Estimates from a network trained on simulations for possibly hypothetical materials

- Ta2Se contact to WSi2N4 monolayer: ML-r2SCAN+rVV10 with HSE06 band edges (remark: this method failed a lab check) ΦBn 0.8 eV